Values estimated by a neural network for possibly hypothetical materials (not simulated directly).

Task: estimate the ML-r2SCAN with HSE06 band edges result for Sr5Si3 on AlGaAs2 (110) (remark: this method failed a lab check).
Answer: p-type SBH 0.88 eV

Q: What does ML-r2SCAN with HSE06 band edges give for Hf on GaN (10-10) (remark: this method failed a lab check)?
A: The p-type SBH is 2.45 eV.

Task: estimate the ML-r2SCAN with HSE06 band edges result for TiRh3 on BeTe (001) (remark: this method failed a lab check).
Answer: p-type SBH 0.38 eV

Q: What does ML-r2SCAN with HSE06 band edges give for TiPdGe on InAlP2 (110) (remark: this method failed a lab check)?
A: The p-type SBH is 1.28 eV.